Machine-learning estimates, not calculations

Br substituting Te and migrating via a Te vacancy in charge state +2 in zinc-blende CdTe was studied in ML-estimated r2SCAN, where its long-range migration barrier equals 1.33 eV. Within ML-predicted HSE06, the Ba-on-Ga substitution directly beside a single Te atom replacing As in In0.5Ga0.5As, with In and Ga in alternate (001) planes (the real alloy is mostly random) (remark: shallow levels aren't counted) is found to have a transition level above valence band (+1/0) of 0.02 eV. Si substituting for Zr paired with substitutional Te on the O sublattice in monoclinic ZrO2 (space group P21/c) was studied in estimated HSE06, where its defect-pair binding energy for Si_Zr(0) + Te_O(0) → Si_Zr–Te_O(0) equals 1.88 eV. Within ML-HSE06, an Al_Ga substitution paired with substitutional Fe on the Ga sublattice in β-Ga2O3 is found to have an energy gain upon Al_Ga(0) + Fe_Ga(-1) → Al_Ga–Fe_Ga(-1) of 0.01 eV. Within ML-predicted r2SCAN, the Al interstitial in charge state -1 in Si2N2O (orthorhombic) is found to have a migration barrier of 1.34 eV. Within surrogate HSE06, a Ge atom occupying a Zn site next to substitutional Zr on the Zn sublattice in wurtzite ZnO is found to have a charge-neutral pair binding energy of 0.41 eV. A Hf_Al substitution next to lithium on the aluminum site in α-Al2O3 was studied in estimated HSE06 (remark: shallow levels aren't counted), where its CBM-referenced depth of ε(0/-1) equals 7.03 eV. Within ML-estimated HSE06, Ti replacing a Ge atom next to an extra, interstitial C atom in rutile GeO2 (remark: shallow levels aren't counted) is found to have a +2/+1 level, VBM-referenced of 2.11 eV. A Te atom occupying an O site paired with a Na interstitial in quartz (SiO2) (space group P3221) was studied in ML-HSE06 (remark: shallow levels aren't counted), where its (+3/+1) level measured from the valence band maximum equals 0.52 eV. The nearest-neighbour configuration of the Ni interstitial and the Mn_Ga substitutional defect in wurtzite GaN was studied in ML-predicted HSE06, where its stabilization energy of the pair in Mn_Ga(0) + Ni_i(+1) → Mn_Ga–Ni_i(+1) equals 0.91 eV. Within ML-estimated HSE06, K on Zn's site next to a vacancy of In in InGaZnO4 (space group P2/m) (an ordered alloy) (remark: shallow levels aren't counted) is found to have a transition level below conduction band (-3/-4) of 0.84 eV. The Fe_Hf-Sr_Hf pair in HfZrO4 (space group Pc) (an ordered alloy) was studied in estimated HSE06, where its binding energy of the complex formed via Fe_Hf(+1) + Sr_Hf(0) → Fe_Hf–Sr_Hf(+1) equals 0.66 eV.